Surrogate-model predictions

AgMg (110)/Ti-ended Ti2AlN (0001) stack by surrogate r2SCAN+rVV10 (remark: this method has passed no lab check, and failed one on pairs that react) => ideal work of separation (W_sep) 3.29 J/m2
AlSb (111)A/wurtzite CuI (0001)B junction by surrogate r2SCAN+rVV10 => separation work 0.96 J/m2
Fm-3m SnF3(100) on P4/nmm LaOBr(001) by surrogate r2SCAN+rVV10 => separation work 0.41 J/m2
ThNi2 (0001)/LaMg2 (110) junction by surrogate r2SCAN+rVV10 => separation work 3.26 J/m2
CaTi2O4 (010)/Cs2P3 (001) junction by surrogate r2SCAN+rVV10 (remark: this method failed a lab check: work of separation) => separation work 0.34 J/m2
NdCd (111)/ScB12 (111) junction by surrogate r2SCAN+rVV10 => separation work 4.08 J/m2
PtSe2 (0001)/TaNi2 (112) junction by surrogate r2SCAN+rVV10 => separation work 2.21 J/m2
PdCoO2 (0001)/Nb3Sn (111) junction by surrogate r2SCAN+rVV10 => separation work 4.79 J/m2
RuB2 (001)/VNi3 (101) junction by surrogate r2SCAN+rVV10 => separation work 4.96 J/m2
Ta2C (10-10)/TiC (100) junction by surrogate r2SCAN+rVV10 => separation work 4.64 J/m2
Al(001) on Si-ended Mo3Si(110) (A15 structure) by surrogate r2SCAN+rVV10 (remark: this method has passed no lab check, and failed one on pairs that react) => ideal work of separation (W_sep) 2.45 J/m2
NbP (101)/MgF2 (110) junction by surrogate r2SCAN+rVV10 (remark: this method failed a lab check: work of separation) => separation work 0.45 J/m2
Sm2O2Se (01-11)/YScO3 (001) junction by surrogate r2SCAN+rVV10 => separation work 1.33 J/m2
Pm-3m NdCd(110) on R-3c LaCuO3(01-12) by surrogate r2SCAN+rVV10 => separation work 5.43 J/m2
NiAl (110)/WSi2 (101) stack by surrogate r2SCAN+rVV10 (remark: this method has passed no lab check, and failed one on pairs that react) => ideal work of separation (W_sep) 3.52 J/m2
LaCu2 (10-11)/AlAs (111)A junction by surrogate r2SCAN+rVV10 (remark: this method failed a lab check: work of separation) => separation work 1.69 J/m2
Cmcm BaPd(111) on Cmcm HfGe2(001) by surrogate r2SCAN+rVV10 => separation work 1.7 J/m2
SrSn (010)/ZnTe (111)B junction by surrogate r2SCAN+rVV10 (remark: this method failed a lab check: work of separation) => separation work 0.9 J/m2
TaRu (101)/Sb2S3 (100) junction by surrogate r2SCAN+rVV10 (remark: this method failed a lab check: work of separation) => separation work 2.89 J/m2
rhombohedral Ga2O3 (01-12)/Sr2B2O5 (101) junction by surrogate r2SCAN+rVV10 => separation work 1.12 J/m2
Fm-3m HfN(100) on R-3 Y6WO12(01-12) by surrogate r2SCAN+rVV10 (remark: this method failed a lab check: work of separation) => separation work 1.76 J/m2
Pd (001)/Si-ended Mo3Si (110) stack by surrogate r2SCAN+rVV10 (remark: this method has passed no lab check, and failed one on pairs that react) => ideal work of separation (W_sep) 4.3 J/m2
InSe (0001) (P-6m2)/KYS2 (0001) junction by surrogate r2SCAN+rVV10 => separation work 0.22 J/m2
Co2B (101)/BaMg2Sb2 (0001) junction by surrogate r2SCAN+rVV10 (remark: this method failed a lab check: work of separation) => separation work 1.69 J/m2
VH2 (111)/Ti3InN (111) junction by surrogate r2SCAN+rVV10 => separation work 3.41 J/m2
TiSi2 (010) (Cmcm)/HfB2 (11-20) junction by surrogate r2SCAN+rVV10 => separation work 3.98 J/m2
Nb3B4 (001)/LaAsTe (100) junction by surrogate r2SCAN+rVV10 (remark: this method failed a lab check: work of separation) => separation work 2.22 J/m2
Ce (001)/InTaO4 (−111) stack by surrogate r2SCAN+rVV10 (remark: this method failed a lab check: a work of adhesion's change between two substrates) => ideal work of separation (W_sep) 2.87 J/m2
Sn (100)/Ba2ZnAs2 (110) junction by surrogate r2SCAN+rVV10 (remark: this method failed a lab check: work of separation) => separation work 0.83 J/m2
Cmcm BaPd(010) on Pm-3m HfRu(100) by surrogate r2SCAN+rVV10 => separation work 2.38 J/m2
ZrGe2 (010)/CuAl2 (211) junction by surrogate r2SCAN+rVV10 => separation work 2.6 J/m2
SrMg (110)/TiRu (100) junction by surrogate r2SCAN+rVV10 => separation work 2.74 J/m2